A fitted model's guesses for materials that may not exist (not simulated directly).

crystal, space group, case, theory, swap energy ΔE_swap for two nearby atoms [eV]
rhombohedral Ca3InCrO6, R-3c, "Cr_In + In_Cr antisite pair, charge: 0", ML-r2SCAN+U, 1.37
SmPdSb, P63/mmc, "Pd and Sm on each other's sites, charge: 0", ML-DFT (r2SCAN), 4.53
monoclinic Zn8HfSn15O40, Cm, "Zn_Hf + Hf_Zn antisite pair, charge: 0", ML-DFT (r2SCAN), 0.27
orthorhombic Sr3Zn2In3, Cmcm, "In_Sr + Sr_In antisite pair, charge: 0", ML-DFT (r2SCAN), 1.75
tetragonal lutetium vanadate, I4_1/amd, "Lu/V site exchange, charge: 0", ML-DFT (r2SCAN), 6.52
orthorhombic CrRh2Ir, Pnma, "Cr_Rh + Rh_Cr antisite pair, charge: 0", ML-DFT (r2SCAN), 0.52
rhombohedral BaNb2P2O11, R-3m, "Nb_P + P_Nb antisite pair, charge: 0", ML-DFT (r2SCAN), 2.35
monoclinic Ca2BiScS6, P2_1/c, "Bi_Sc + Sc_Bi antisite pair, charge: 0", ML-DFT (r2SCAN), 0.45
SrZn2As2, Pnma, "As and Zn on each other's sites, charge: 0", ML-DFT (r2SCAN), 3.09
tetragonal Hf3Mn2Co, P4/mmm, "Co_Mn + Mn_Co antisite pair, charge: 0", ML-DFT (r2SCAN), -0.07
hexagonal niobium gallium carbide, P6_3/mmc, "Ga_Nb + Nb_Ga antisite pair, charge: 0", ML-DFT (r2SCAN), 3.93
GGG garnet, -, "Ga_Gd + Gd_Ga antisite pair, charge: 0", ML-DFT (r2SCAN), 2.92
cubic Sr6HfO8, Fm-3m, "Sr_Hf + Hf_Sr antisite pair, charge: 0", ML-DFT (r2SCAN), 2.59
monoclinic HfCu6Si2Te5Se4, P2/m, "Si_Te + Te_Si antisite pair, charge: 0", ML-DFT (r2SCAN), 2.55
monoclinic Sb2La3, C2/m, "Sb_La + La_Sb antisite pair, charge: 0", ML-r2SCAN+rVV10, 4.25
trigonal InGeSe3, P-31m, "In_Ge + Ge_In antisite pair, charge: 0", ML-r2SCAN+rVV10, 2.09
Ho2MgTe4, Fd-3m, "Mg and Ho on each other's sites, charge: 0", ML-r2SCAN+rVV10, 0.91
rhombohedral Y2AgBiO6, R3, "Ag_Bi + Bi_Ag antisite pair, charge: 0", ML-DFT (r2SCAN), 1.61
cubic AgIn2, Fm-3m, "In_Ag + Ag_In antisite pair, charge: 0", ML-DFT (r2SCAN), 0.75
SrCaAu2Zn2, P-3m1, "Sr and Ca on each other's sites, charge: 0", ML-DFT (r2SCAN), 0.08
tetragonal Cd3Ru2O7, I4/mmm, "Ru_Cd + Cd_Ru antisite pair, charge: 0", ML-DFT (r2SCAN), 1.73
orthorhombic CuAsS, Pnma, "As_Cu + Cu_As antisite pair, charge: 0", ML-DFT (r2SCAN), 1.98
monoclinic NaMg3SbO6, C2, "Mg_Sb + Sb_Mg antisite pair, charge: 0", ML-DFT (r2SCAN), 2.06
hexagonal ScCuNb, P-62m, "Cu_Nb + Nb_Cu antisite pair, charge: 0", ML-DFT (r2SCAN), 0.74
triclinic Ti3ZrO8, P1, "Ti_Zr + Zr_Ti antisite pair, charge: 0", ML-DFT (r2SCAN), -0.11
Cs9Os4O21, P1, "Os and Cs on each other's sites, charge: 0", ML-DFT (r2SCAN), 4.32
Sc7Si12, P6/m, "Si and Sc on each other's sites, charge: 0", ML-DFT (r2SCAN), 2.57
orthorhombic Sc9O2, Cmc2_1, "Sc_O + O_Sc antisite pair, charge: 0", ML-DFT (r2SCAN), 4.02
rhombohedral Ni2Pd2H, R-3m, "H_Pd + Pd_H antisite pair, charge: 0", ML-DFT (r2SCAN), 1.67
trigonal LaZrNi2P2, P-3m1, "Zr_Ni + Ni_Zr antisite pair, charge: 0", ML-DFT (r2SCAN), 3.76
rhombohedral Mn3PS8, R-3m, "P_Mn + Mn_P antisite pair, charge: 0", ML-r2SCAN+rVV10, 1.09
orthorhombic Cu3SeS4, Pmn2_1, "Se_S + S_Se antisite pair, charge: 0", ML-DFT (r2SCAN), 0.18